Pt2PdCuLa6 (#123), (001) slab; ML-r2SCAN; work function Φ: 3.2 eV